Machine-learning estimates for possibly hypothetical materials.

With ML-r2SCAN, we obtain for ordered Sc0.5Al0.5N in Pna21, No. 33 a bulk modulus of 168 GPa.
With ML-r2SCAN, we obtain for MgIrAu2 in P4/mmm, No. 123 a bulk modulus of 165 GPa.
Calculations on BaYHfIn8Cu in R3m, No. 160 with ML-r2SCAN yield a bulk modulus of 57 GPa.
With ML-r2SCAN, we obtain for BaCaF6 in R-3 a bulk modulus of 35 GPa.